- tetragonal NaAcMo2O8 (space group I-4, tetragonal), oxygen monovacancy: ML-HSE06 (remark: further charges may be stable) (-1/0) CTL above the VBM 4.99 eV
- orthorhombic TiMg3 (space group Pmmn, orthorhombic): ML-r2SCAN elastic shear modulus 31.2 GPa
- film of Lu0.8Ti0.2O1.6 on In2AsP: ML-r²SCAN with hybrid band edges (remark: a learned potential made the glass; this method failed a lab check) CBO (barrier for electrons) 2.72 eV
- amorphous Ti0.7Sc0.3O1.13N0.48 on 4H-SiC: ML-r²SCAN with hybrid band edges (remark: a learned potential made the glass; this method failed a lab check) CBO (barrier for electrons) -0.80 eV
- amorphous Si85Mg12Y3 oxynitride with 39% N: ML-r2SCAN (remark: a learned potential made the glass) energy of formation -2.12 eV/atom
- Fd-3m LaNi2(110) on Pm-3m CsCl(110): ML-r²SCAN+rVV10 (remark: this method failed a lab check) separation work 0.59 J/m²
- F-43m CdTe(110) covered by P6_3/mmc Ti2GaC(0001): ML-r²SCAN+rVV10 with HSE06 band edges (remark: this method failed a lab check) n-type Schottky barrier height -0.12 eV
- junction between In0.125Ga0.875As0.1875Sb0.8125 and Cd0.3125Mg0.6875Te (substrate: InAs(110)): ML-HSE06+SOC (remark: this method failed a lab check) electron barrier from the first layer into the second layer 0.83 eV
- orthorhombic Co8Pt(100) surface (space group Cmcm, orthorhombic): ML-r²SCAN+rVV10 surface energy γ 2.64 J/m²
- cubic Li3Zn (space group Fm-3m, cubic): ML-PBEsol+SOC room-temperature resistivity 13.8 μΩ cm
- monoclinic Rb4PtC2I2 (space group C2/m, monoclinic): ML-r²SCAN+rVV10 hole eff. mass 1.96 m₀
- triclinic ZnGe2P2(11-1) surface (space group P1, triclinic): ML-r2SCAN surface energy γ 0.85 J/m²